Surrogate-model predictions

## C2/m CuAl(112̄)/P4/mbm Hf₃Ge₂(110) stack
ML-predicted r2SCAN+rVV10 results
ideal work of separation (W_sep): 3.4 J m⁻²

## Pm-3n W(100) on Pnma NiGe(001)
ML-predicted r2SCAN+rVV10 results
ideal work of separation (W_sep): 3.97 J m⁻²

## C2/m Nb6C5(021) on C2/m TaAs2(20-1)
ML-predicted r2SCAN+rVV10 results
ideal work of separation (W_sep): 2.56 J m⁻²

## Pbam Ru₅Si₃(110)/Pm3̄m ScPt(110) stack
ML-predicted r2SCAN+rVV10 results
ideal work of separation (W_sep): 3.63 J m⁻²

## Pm3̄m KMgF₃(100)/C2/m AlNbO₄(001) stack
ML-predicted r2SCAN+rVV10 results
ideal work of separation (W_sep): 1.27 J m⁻²

## Fm3̄m Pd(100)/P4/mmm CoPt(100) stack
ML-predicted r2SCAN+rVV10 results
ideal work of separation (W_sep): 4.1 J m⁻²

## P21/m ZrTe3(001) on Fm-3m LaS(100)
ML-predicted r2SCAN+rVV10 results
ideal work of separation (W_sep): 1.37 J m⁻²

## Pm-3n V3Sn(110) on Pm-3m RuAl(110)
ML-predicted r2SCAN+rVV10 results
ideal work of separation (W_sep): 5.11 J m⁻²

## P6₃/mmc Lu(0001)/Fm3̄m HoTe(100) stack
ML-predicted r2SCAN+rVV10 results
ideal work of separation (W_sep): 1.77 J m⁻²

## Fm3̄m KI(100)/P2₁/m ZrS₃(001) stack
ML-predicted r2SCAN+rVV10 results
ideal work of separation (W_sep): 0.25 J m⁻²

## P2/c ZnWO₄(010)/Pnma Ca₂Si(100) stack
ML-predicted r2SCAN+rVV10 results
ideal work of separation (W_sep): 1.13 J m⁻²

## F4̄3m GaAs(111)B/R3̄m RbYS₂(0001) stack
ML-predicted r2SCAN+rVV10 results
ideal work of separation (W_sep): 0.56 J m⁻²